| formula | space group | functional | E-modulus [GPa] |
|---|---|---|---|
| Sc2Ti6N7 | P4332 | ML-r2SCAN meta-GGA | 409 |